Surrogate-model predictions for possibly hypothetical materials (not simulated directly):

monolayer HfSe2 on TaS2
functional: ML-r2SCAN+rVV10
unrelaxed work of separation: 0.26 J/m²

monolayer α-In2Se3 (tetrahedral In down) on PdBi2
functional: ML-r2SCAN+rVV10
unrelaxed work of separation: 0.32 J/m²

1L SnS2 in contact with PtTe2
functional: ML-r2SCAN+rVV10
unrelaxed work of separation: 0.26 J/m²

1L Bi2Se3 in contact with W(111)
functional: ML-r2SCAN+rVV10
unrelaxed work of separation: 4.62 J/m²

1L PtTe2 in contact with PtTe
functional: ML-r2SCAN+rVV10
unrelaxed work of separation: 0.45 J/m²

1L Bi2Se3 in contact with ZrSiS
functional: ML-r2SCAN+rVV10
unrelaxed work of separation: 0.30 J/m²

monolayer WSSe (Se side down) on In(001)
functional: ML-r2SCAN+rVV10
unrelaxed work of separation: 0.38 J/m²

1L HfSe2 in contact with Ga(010)
functional: ML-r2SCAN+rVV10
unrelaxed work of separation: 0.61 J/m²

1L WS2 in contact with As(0001)
functional: ML-r2SCAN+rVV10
unrelaxed work of separation: 0.27 J/m²

monolayer GeS on Ga(010)
functional: ML-r2SCAN+rVV10
unrelaxed work of separation: 1.12 J/m²

1L Bi2Se3 in contact with Ta(110)
functional: ML-r2SCAN+rVV10
unrelaxed work of separation: 5.49 J/m²

1L HfS2 in contact with CoSi2(111)
functional: ML-r2SCAN+rVV10
unrelaxed work of separation: 0.40 J/m²

1L SnS in contact with Ir(111)
functional: ML-r2SCAN+rVV10
unrelaxed work of separation: 1.86 J/m²

1L PtTe2 in contact with Mo(111)
functional: ML-r2SCAN+rVV10
unrelaxed work of separation: 2.62 J/m²

monolayer Bi2Se3 on As(01-12)
functional: ML-r2SCAN+rVV10
unrelaxed work of separation: 0.33 J/m²

1L phosphorene in contact with CoSi2(111)
functional: ML-r2SCAN+rVV10
unrelaxed work of separation: 1.28 J/m²

1L MoS2 in contact with Ni(111)
functional: ML-r2SCAN+rVV10
unrelaxed work of separation: 1.46 J/m²

1L PbI2 in contact with VS2
functional: ML-r2SCAN+rVV10
unrelaxed work of separation: 0.21 J/m²

monolayer HfSe2 on Sn(100)
functional: ML-r2SCAN+rVV10
unrelaxed work of separation: 0.40 J/m²

monolayer GaS on ZrN(100)
functional: ML-r2SCAN+rVV10
unrelaxed work of separation: 1.45 J/m²

monolayer MoS2 on Cu3Au(111)
functional: ML-r2SCAN+rVV10
unrelaxed work of separation: 0.84 J/m²

1L InSe in contact with Cu(100)
functional: ML-r2SCAN+rVV10
unrelaxed work of separation: 0.85 J/m²

monolayer α-In2Se3 (octahedral In down) on MoSi2(110)
functional: ML-r2SCAN+rVV10
unrelaxed work of separation: 1.24 J/m²

1L MoSSe (S side down) in contact with Nb(110)
functional: ML-r2SCAN+rVV10
unrelaxed work of separation: 2.16 J/m²

1L HfS2 in contact with Cu(111)
functional: ML-r2SCAN+rVV10
unrelaxed work of separation: 0.96 J/m²

1L MoS2 in contact with PtTe
functional: ML-r2SCAN+rVV10
unrelaxed work of separation: 0.33 J/m²

1L GaS in contact with MoSi2(110)
functional: ML-r2SCAN+rVV10
unrelaxed work of separation: 0.58 J/m²

monolayer Bi2Te3 on Cd(0001)
functional: ML-r2SCAN+rVV10
unrelaxed work of separation: 0.47 J/m²

monolayer MoSe2 on VTe2
functional: ML-r2SCAN+rVV10
unrelaxed work of separation: 0.30 J/m²

1L GaS in contact with Pd(111)
functional: ML-r2SCAN+rVV10
unrelaxed work of separation: 1.16 J/m²

monolayer MoS2 on W(100)
functional: ML-r2SCAN+rVV10
unrelaxed work of separation: 2.83 J/m²

monolayer GaSe on NbN(100)
functional: ML-r2SCAN+rVV10
unrelaxed work of separation: 0.91 J/m²